Estimated by a model fitted to DFT

| Formula | Space group | System | Theory | Remark | Result |
|---|---|---|---|---|---|
| monoclinic HfO2 | - | substitutional Sc on the Hf site in the first coordination shell of the Ta-on-Hf substitution | surrogate HSE06 | shallow levels aren't counted | 0/-1 level relative to the VBM 4.79 eV |
| tungstenite (WS2) | P63/mmc | F substituting for S next to S at a W site | estimated HSE06 | shallow levels aren't counted | ε(+1/0) above the valence band maximum 0.43 eV |
| α-quartz SiO2 | - | Na_Si-C_i complex | ML-HSE06 | shallow levels aren't counted | transition level above valence band (+1/0) 2.85 eV |
| hexagonal La2O3 | - | one Na atom in an interstitial position with the B-on-La substitution as its nearest neighbour | ML-predicted HSE06 | shallow levels aren't counted | transition level above valence band (+1/-1) 4.46 eV |
| zinc-blende GaAs | F-43m | As occupying one Ga site paired with Ti substituting for Ga at nearest-neighbour distance | ML-estimated HSE06 | shallow levels aren't counted | thermodynamic charge transition level (+1/0) from the valence band 0.85 eV |
| hexagonal GaN | - | first-neighbour pair formed by a single O atom replacing N and the Ga-on-N substitution | ML-predicted HSE06 | shallow levels aren't counted | E(+3/+2) − E_VBM 0.71 eV |
| bixbyite Y2O3 | - | calcium in place of one yttrium atom paired with zinc substituting for yttrium | estimated HSE06 | shallow levels aren't counted | ε(-1/-2) referenced to the valence band edge 1.42 eV |
| Hf0.5Zr0.5O2 in hafnia's polar orthorhombic form, with Hf and Zr in alternate (001) planes | - | complex of a Li_Zr substitution and an Y_Hf substitution | surrogate HSE06 | shallow levels aren't counted | E(-2/-4) − E_VBM 1.95 eV |
| cuprite Cu2O | - | Mg-on-Cu substitution in the first coordination shell of Re on the Cu sublattice | surrogate HSE06 | shallow levels aren't counted | E(+1/0) − E_VBM 1.57 eV |
| wurtzite AlN | - | phosphorus substituting for aluminum next to a zinc atom occupying an aluminum site | ML-estimated HSE06 | shallow levels aren't counted | -1/-3 ionization level above the VBM 5.41 eV |
| 4H-SiC | - | nearest-neighbor pair of Pt on the C site and a Cl atom occupying a C site | surrogate HSE06 | shallow levels aren't counted | transition level above valence band (+2/+1) 1.66 eV |
| bulk 2H-MoS2 | - | nearest-neighbor pair of an O interstitial and a H_i interstitial | ML-estimated HSE06 | shallow levels aren't counted | (0/-1) level measured from the valence band maximum 1.22 eV |
| argutite (GeO2) | - | complex of one Ti atom in place of a host Ge atom and Na at a site normally held by Ge at nearest-neighbour separation | ML-HSE06 | shallow levels aren't counted | +1/0 charge-state transition energy above the VBM 0.52 eV |
| θ-Al2O3 | - | Si in place of one Al atom paired with substitutional Sn on the Al sublattice | ML-estimated HSE06 | shallow levels aren't counted | +2/0 ionization level above the VBM 4.49 eV |
| CaF2 | Fm-3m | C_F-Si_Ca pair | ML-estimated HSE06 | shallow levels aren't counted | +4/+3 level relative to the VBM 3.57 eV |
| tetragonal SrTiO3 | - | molybdenum at a strontium site paired with interstitial beryllium | estimated HSE06 | shallow levels aren't counted | +5/+4 level relative to the VBM 1.51 eV |